formula  symmetry  theory  result
Au2Ga/Si(110) contact  -  ML-r2SCAN  interface energy E_int 0.5 J m-2
WRuSb8F24  Amm2, #38  ML-HSE06+D3  predicted energy band gap 2.1 eV
EuCoTeO6  P2_1/c, #14  ML-HSE06  predicted energy band gap 2.9 eV
Rb2AgAs  Cmcm, #63  ML-r2SCAN  r2SCAN-calculated ε_inf 6.0